In Ti0.09Hf0.91C the ML-estimated work function is 4.27 electron volts at room temperature.